GaS4Sc5 (I4/m, #87) by ML-r²SCAN => reflectivity (650 nm) 44.7 %
CCuMg2 (Cmcm, #63) by ML-r²SCAN => reflectivity (550 nm) 52.2 %
IrMg6Mn (P4/mmm, #123) by ML-r²SCAN => largest on-site spin moment (sphere-integrated) 3.87 μ_B
Ag2Sb2SeS3 (Imm2) by ML-r²SCAN => r²SCAN bandgap excluding SOC 0.48 eV
ZrV2Fe2Ga2 (R-3m) by ML-r²SCAN => hyperbolic spectral bandwidth Δ(ħω) 0.000 eV
a-Si0.64Al0.19Zr0.17OxNy (N/(N+O) = 0.52) by ML-r2SCAN with HSE06's shift (remark: a learned potential made the glass; this method failed a lab check) => refractive index at 633 nm 1.965
Ga2GeS3 (P-1, #2) by ML-r2SCAN+rVV10 => estimated logarithmic volume derivative of the minimum direct bandgap 1.10 eV
HfMgSn2 (P4/mmm, #123) by ML-r²SCAN => reflectivity (450 nm) 56.8 %
Al6Mg4O12S (I-43m, #217) by ML-r²SCAN => Frohlich constant for electrons 2.01
O4PaRbV (Imma, #74) by ML-r2SCAN+U => energy advantage of parallel spin alignment over the best alternative arrangement -8 meV per magnetic atom
BaS4Te (P21/c, #14) by ML-r²SCAN => characteristic Debye temperature Θ 200 K
Al3BaRh (C2/m, #12) by ML-r²SCAN => elastic constant C33 101 GPa